At the ML-r2SCAN+rVV10 level, the SiGe(110)/GaS(0001) interface (remark: this method failed a lab check) shows a W_sep of 0.22 J/m2.
At the ML-r2SCAN level, Sr2Cu2SbBi (P-6m2, hexagonal) shows a bulk modulus K of 48.9 GPa.
At the ML-r2SCAN level, PCuSb (P21, monoclinic) shows an ωp of 3.26 eV.
According to ML-r2SCAN+rVV10, Te3SeF8 (I213, cubic) has a heat of formation of -1.80 eV atom⁻¹.